Task: estimate the ML-r2SCAN result for the YB2/ZnS(001) contact.
Answer: interface energy -0.28 J/m²